Surrogate-model predictions

Q: What does ML-predicted r2SCAN+rVV10 give for P21/m ZrTe3(001) grown on Cmcm LaRh(010)?
A: The work of separation is 1.55 J/m².

Q: What does ML-predicted r2SCAN+rVV10 give for Fd-3m MgCu2(111) on I4/mmm SrGa4(103)?
A: The work of separation is 2.2 J/m².

Task: estimate the ML-predicted r2SCAN+rVV10 result for Na(110) on PbWO4(101) (scheelite structure) (remark: this method failed a lab check: a work of adhesion's change between two substrates).
Answer: work of separation 0.84 J/m²

Task: estimate the ML-predicted r2SCAN+rVV10 result for R-3c LaCuO3(10-14) grown on P6/mmm TaB2(10-11).
Answer: work of separation 2.97 J/m²

Task: estimate the ML-predicted r2SCAN+rVV10 result for Pm-3m ScAl3(100) grown on Fd-3m LaPt2(100).
Answer: work of separation 3.46 J/m²

Q: What does ML-predicted r2SCAN+rVV10 give for Pnma TiB(001) grown on Pa-3 ZnSe2(100) (remark: this method failed a lab check: work of separation)?
A: The work of separation is 3.06 J/m².

Q: What does ML-predicted r2SCAN+rVV10 give for Fd-3m LuIr2(111) grown on Im-3m Li(110)?
A: The work of separation is 2.79 J/m².

Task: estimate the ML-predicted r2SCAN+rVV10 result for Fm-3m LaS(100) grown on I4/mcm TiSb2(110).
Answer: work of separation 1.47 J/m²

Task: estimate the ML-predicted r2SCAN+rVV10 result for Pm-3m SrMg(110) grown on P63/mmc Mg(0001).
Answer: work of separation 1.18 J/m²

Q: What does ML-predicted r2SCAN+rVV10 give for Im-3m Fe(110) grown on P63mc CuI(10-10) (remark: this method failed a lab check: work of separation)?
A: The work of separation is 1.66 J/m².

Task: estimate the ML-predicted r2SCAN+rVV10 result for P-6m2 WC(11-20) grown on P-4m2 Ga2AsP(112) [zincblende (110)] (remark: this method failed a lab check: work of separation).
Answer: work of separation 2.2 J/m²

Q: What does ML-predicted r2SCAN+rVV10 give for R-3c NdAlO3(10-14) grown on Ia-3 Dy2O3(110)?
A: The work of separation is 2.04 J/m².

Q: What does ML-predicted r2SCAN+rVV10 give for Ca(111)/TaC(001) (remark: this method has passed no lab check, and failed one on pairs that react)?
A: The work of separation is 1.88 J/m².

Q: What does ML-predicted r2SCAN+rVV10 give for Fm-3m Pt(100) on P63mc InN(10-10) (remark: this method failed a lab check: work of separation)?
A: The work of separation is 2.8 J/m².

Q: What does ML-predicted r2SCAN+rVV10 give for P21/m HfSe3(001) grown on I41/a BaMoO4(001)?
A: The work of separation is 0.26 J/m².

Q: What does ML-predicted r2SCAN+rVV10 give for Cd(0001)/AlF3(01−12) (remark: this method failed a lab check: a work of adhesion's change between two substrates)?
A: The work of separation is 0.26 J/m².

Task: estimate the ML-predicted r2SCAN+rVV10 result for Fm-3m Th(111) grown on R-3m RbNdS2(0001) (remark: this method failed a lab check: work of separation).
Answer: work of separation 0.21 J/m²

Task: estimate the ML-predicted r2SCAN+rVV10 result for I-42d AgAlS2(103) grown on R-3m CuCrO2(11-20).
Answer: work of separation 1.8 J/m²

Task: estimate the ML-predicted r2SCAN+rVV10 result for P42/nmc Nb4O5(100) grown on I4/mcm W5Si3(100).
Answer: work of separation 2.66 J/m²

Task: estimate the ML-predicted r2SCAN+rVV10 result for Pm-3m ThRh3(100) grown on P-421m BaTe3(001) (remark: this method failed a lab check: work of separation).
Answer: work of separation 2.76 J/m²

Q: What does ML-predicted r2SCAN+rVV10 give for I4/m Ti5Se4(100) grown on I4/mmm NbGa3(001)?
A: The work of separation is 1.17 J/m².

Q: What does ML-predicted r2SCAN+rVV10 give for P-31m Ta2N(10-10) on Cmcm Ta3N5(001) (remark: this method failed a lab check: work of separation)?
A: The work of separation is 3.85 J/m².

Task: estimate the ML-predicted r2SCAN+rVV10 result for Pm-3m PrB6(111) on P6/mmm AlB2(0001).
Answer: work of separation 2.46 J/m²

Task: estimate the ML-predicted r2SCAN+rVV10 result for C2/m Nb2Se(100) on P63mc GaN(10-10) (remark: this method failed a lab check: work of separation).
Answer: work of separation 1.57 J/m²

Q: What does ML-predicted r2SCAN+rVV10 give for Pm-3m NiAl(110) grown on Fddd Ag2SO4(111) (remark: this method failed a lab check: work of separation)?
A: The work of separation is 1.66 J/m².

Task: estimate the ML-predicted r2SCAN+rVV10 result for Cmcm NbB(001) grown on Pnma TiSi(110).
Answer: work of separation 3.64 J/m²

Task: estimate the ML-predicted r2SCAN+rVV10 result for Im-3m Ta(100) grown on Fd-3m ScNi2(100).
Answer: work of separation 4.92 J/m²

Task: estimate the ML-predicted r2SCAN+rVV10 result for P2/c Lu2WO6(100) grown on Pca21 ZrO2(210).
Answer: work of separation 1.88 J/m²

Task: estimate the ML-predicted r2SCAN+rVV10 result for P63/mmc Ta2AlC(0001) grown on I4/mcm KN3(100) (remark: this method failed a lab check: work of separation).
Answer: work of separation 1.11 J/m²

Q: What does ML-predicted r2SCAN+rVV10 give for I41/amd Sn(100) on Fm-3m Pt(100)?
A: The work of separation is 3.68 J/m².

Q: What does ML-predicted r2SCAN+rVV10 give for C2/c GdNbO4(110) on R-3m KErTe2(10-14)?
A: The work of separation is 0.79 J/m².

Task: estimate the ML-predicted r2SCAN+rVV10 result for Pm-3n Nb3Sn(100) grown on Fd-3m Ge(100) (remark: this method failed a lab check: work of separation).
Answer: work of separation 2.91 J/m²